Neural-network predictions for real and hypothetical materials (not calculations).

We ran ML-r2SCAN on wurtz-kesterite Li2ZnSnS4 and found that its refractive index (RI) is 2.15. When tetragonal BaCuGa6 (P4/mmm) is calculated with ML-r2SCAN, the reflectance trough wavelength is 628 nm.